crystal & symmetry & theory & ρλ along the most favorable axis [×10⁻¹⁶ Ω m²] \\
\hline
AuPd$_2$Y$_3$ & No. 123 & ML-DFT-r2SCAN & 10.0 \\
CaBa2Cu9 & R-3m & ML-DFT-r2SCAN & 16.3 \\
Ti$_9$Np$_4$Ba$_6$N$_{20}$ & No. 40 & ML-DFT-r2SCAN & 76 \\
Ga$_2$InLa$_5$ & No. 140 & ML-DFT-r2SCAN & 32.6 \\
RhCo$_2$Zr$_6$ & No. 71 & ML-DFT-r2SCAN & 20.8 \\
Ag7Zn2SnSb2 & Cmmm & ML-DFT-r2SCAN & 13.9 \\
La3ZnCo4Sn4Au4 & R-3m & ML-DFT-r2SCAN & 25.1 \\
Pt$_4$Ir$_3$TaLa$_2$ & No. 47 & ML-DFT-r2SCAN & 17.4 \\
Au$_2$ScLa$_2$ & No. 15 & ML-DFT-r2SCAN & 20.4 \\
Zn$_4$YBa$_3$ & No. 123 & ML-DFT-r2SCAN & 15.1 \\
Al$_2$Ru$_2$Ba & No. 139 & ML-DFT-r2SCAN & 17.8 \\
TmSbGa & No. 62 & ML-DFT-r2SCAN & 17.4 \\